{"formula": "monoclinic BaSrMnTe3", "sg": "Cm", "case": "neutral Te-site vacancy (V_Te), μ_Te at the Te-rich limit", "xc": "ML-r²SCAN+rVV10", "energy of formation [eV]": 3.69}